# Predictions of a model fitted to DFT for possibly hypothetical materials (not calculations)

| Compound | Space group | Case | Method | Remark | Result |
|---|---|---|---|---|---|
| Dy3Ru2Ge2Si | Cmcm | (010) surface | ML-r²SCAN | - | Ead of N using r²SCAN -1.36 eV |
| amorphous Ba-Al-Sc-O (cation ratio Ba:Al:Sc = 43:29:28) | - | - | ML-r²SCAN | a learned potential made the glass | total dielectric constant (electronic + ionic) 14.0 |
| P21/c Ba2TiO4(001) with a Pm-3m Ti3AlC(100) overlayer | - | - | ML-r2SCAN+rVV10 | this method failed a lab check | work of separation (WoS) 1.21 J/m^2 |
| amorphous Si0.7Sc0.3O1.85 deposited on monolayer MoTe2 | - | - | ML-r2SCAN with hybrid band edges | a learned potential made the glass; this method failed a lab check | conduction-band offset ΔEc (insulator relative to the semiconductor) 2.14 eV |
| orthorhombic Ta4BC3 | Cmcm | - | ML-r²SCAN | - | r2SCAN plasma frequency 4.57 eV |
| YSn3/AlP(110) contact | - | - | ML-r²SCAN | - | interfacial energy γ 0.44 J/m^2 |
| Th7Ni3B4N2 | P1 | - | ML-r²SCAN | - | formation energy from the elements -0.72 eV atom⁻¹ |
| trigonal Sr3Hf2Co6Si2As5P3 | P-3 | - | ML-HSE06 | - | estimated bandgap 0.00 eV |
| orthorhombic SrIn2S4 (strontium thioindate) | Fddd | Mg-for-In substitution | ML-HSE06 | further charges may be stable | charge-state transition level (0/1-) referenced to the VBM 0.53 eV |
| triclinic Y2BiV3O12 | P-1 | - | ML-r²SCAN | - | compression modulus 113 GPa |
| orthorhombic Cd2NiO3 | Immm | - | ML-r2SCAN+U | without LO-TO splitting | highest Γ-point phonon frequency 446 cm-1 |
| tetragonal Y2Ni3Au5 | P4mm | - | ML-r²SCAN | - | plasma frequency 3.51 eV |